# Output of a DFT surrogate

LuBiO4 (110) surface (C2/c), from the bulk band edges by ML-HSE06 => electron affinity 4.7 eV
Tl2Ge(PO4)2 (P-3) by ML-r²SCAN shifted to the HSE06 gap => estimated onset above band gap 0.24 eV